Estimates, from a fitted model

Columns: ML-estimated thermal expansion coefficient α [10⁻⁶/K]; ML-estimated thermal conductivity [W/mK]
Be2ZrO4: 7.4, 7.2
YHO2: 10, 4.89
As2Ge2O: 10, 4.44
CsScSiTe4: 22, 0.74
SiH0.9Ge0.1: 13, 7.2
ZnCuO2: 9, 6.4
TiC0.8P0.2: 9, 28.9
cubic MgCo1.96Fe0.04O4 (Fd-3m): 6.9, 11.7
AgNi3As0.12P2.88O11: 10, 3.01
Pr0.6La0.4: 10, 8.6
CsBrCl2 (cesium dichlorobromide): 49, 0.481
Ti3Si (Fm-3m): 10, 13.3
ordered Cs1.5K0.5WO4: 31, 1.05
KY(MoO4)2: 14, 3.06
Co0.84Ru0.054Ti0.006Os0.1: 10, 26.0
PrMo2Si2Ir: 8.0, 9.7
Zn0.9338Cd0.0596Cr0.0018Mn0.0028S1.002: 6.8, 7.6
Na0.83Li0.17: 60, 99
Te4P2O11: 13, 2.86
Cd0.81Mg0.19 (P63/mmc): 29, 69
RbLi6Au2O6F: 24, 1.74
Hf0.04Zr0.96Br2.87: 27, 1.05
Ba2TaN3: 10, 2.24
Ga2ZnPtO6: 8, 4.59
Zn0.73Mn0.27Cu0.95As: 18, 5.4
orthorhombic Zr3PtO8 (Pbcn): 6.5, 4.83
ZrS2O6: 12, 3.68
Li0.99Fe0.46Ni0.54O2 (R-3m): 12, 5.9
In1.94Sn0.06O3: 9, 8.1
Be3Al2Ge6O18: 0.8, 7.6
TbAgSn: 14, 3.11
W0.97Mo0.03B2: 4.3, 54